Surrogate-model predictions

Q: What does ML-r2SCAN+rVV10 give for P4/mmm SrNb4O6(001) on Pm-3m ScF3(100) (remark: this method failed a lab check: work of separation)?
A: The ideal work of separation (W_sep) is 1.59 J/m².

Q: What does ML-r2SCAN+rVV10 give for P63/mmc InSe(0001) on P21/c BaO2H2(001)?
A: The ideal work of separation (W_sep) is 0.32 J/m².

Q: What does ML-r2SCAN+rVV10 give for a film of Al (001) on Ta2B (101) (remark: this method has passed no lab check, and failed one on pairs that react)?
A: The separation work is 4.05 J/m².

Task: estimate the ML-r2SCAN+rVV10 result for Ta(110) on Li-ended LiAlO2(101) (γ-LiAlO2 structure) (remark: this method failed a lab check: a work of adhesion's change between two substrates).
Answer: separation work 1.16 J/m²

Q: What does ML-r2SCAN+rVV10 give for Fe2B (001) [I4/mcm]/Rb2TeCl6 (100) [Fm-3m] (remark: this method failed a lab check: work of separation)?
A: The ideal work of separation (W_sep) is 0.41 J/m².

Task: estimate the ML-r2SCAN+rVV10 result for Pmmn TaNi3(001) on P63/mmc Zr(10-10).
Answer: ideal work of separation (W_sep) 4.51 J/m²

Task: estimate the ML-r2SCAN+rVV10 result for Fd-3m NdPt2(100) on Fd-3m HfW2(100).
Answer: ideal work of separation (W_sep) 5.18 J/m²

Task: estimate the ML-r2SCAN+rVV10 result for NbRu (110) [P4/mmm]/TaTe4 (100) [P4/mcc].
Answer: ideal work of separation (W_sep) 2.01 J/m²

Q: What does ML-r2SCAN+rVV10 give for Nb3S4 (10-10) [P6_3/m]/BaSiF6 (10-10) [R-3m] (remark: this method failed a lab check: work of separation)?
A: The ideal work of separation (W_sep) is 0.58 J/m².

Q: What does ML-r2SCAN+rVV10 give for TmOI (001) [P4/nmm]/CaSe (100) [Fm-3m]?
A: The ideal work of separation (W_sep) is 0.23 J/m².

Task: estimate the ML-r2SCAN+rVV10 result for Sr3SiO (010) [Pnma]/HfO2 (100) [Pca2_1].
Answer: ideal work of separation (W_sep) 1.49 J/m²

Q: What does ML-r2SCAN+rVV10 give for Ca2Ge (100) [Pnma]/Li2CN2 (101) [I4/mmm]?
A: The ideal work of separation (W_sep) is 0.64 J/m².

Task: estimate the ML-r2SCAN+rVV10 result for Fd-3m Ge(100) on P63/mmc MnTe(10-10).
Answer: ideal work of separation (W_sep) 0.94 J/m²

Task: estimate the ML-r2SCAN+rVV10 result for Cu3Al (021) [Pmmn]/Ru2Si (001) [Pnma].
Answer: ideal work of separation (W_sep) 4.02 J/m²

Q: What does ML-r2SCAN+rVV10 give for InTe (111) [Fm-3m]/TiGa3 (112) [I4/mmm]?
A: The ideal work of separation (W_sep) is 1.14 J/m².

Q: What does ML-r2SCAN+rVV10 give for Rb2O (111) [Fm-3m]/Y2SiO5 (11-1) [C2/c]?
A: The ideal work of separation (W_sep) is 1.36 J/m².

Task: estimate the ML-r2SCAN+rVV10 result for C2/m TaTe2(20-1) on P21/m V2O5(001) (remark: this method failed a lab check: work of separation).
Answer: ideal work of separation (W_sep) 0.37 J/m²

Task: estimate the ML-r2SCAN+rVV10 result for Ru5Si3 (010) [Pbam]/NiAl (110) [Pm-3m].
Answer: ideal work of separation (W_sep) 3.59 J/m²

Task: estimate the ML-r2SCAN+rVV10 result for Rh (111) [Fm-3m]/Sb2Te3 (0001) [R-3m] (remark: this method failed a lab check: work of separation).
Answer: ideal work of separation (W_sep) 1.9 J/m²

Q: What does ML-r2SCAN+rVV10 give for KAlF4 (001) [P4/mbm]/RbAlF4 (001) [P4/mbm]?
A: The ideal work of separation (W_sep) is 0.73 J/m².

Task: estimate the ML-r2SCAN+rVV10 result for CdS (11-20) [P6_3mc]/BaPdS2 (010) [Cmcm].
Answer: ideal work of separation (W_sep) 0.49 J/m²

Q: What does ML-r2SCAN+rVV10 give for Fe (100) [Im-3m]/Zr3O (10-11) [R-3c]?
A: The ideal work of separation (W_sep) is 3.83 J/m².

Q: What does ML-r2SCAN+rVV10 give for Rb2Se3 (010) [Cmc2_1]/LaRhO3 (100) [Pnma]?
A: The ideal work of separation (W_sep) is 0.73 J/m².

Q: What does ML-r2SCAN+rVV10 give for ZrRu (100) [Pm-3m]/BN (110) [F-43m] (remark: this method failed a lab check: work of separation)?
A: The ideal work of separation (W_sep) is 2.66 J/m².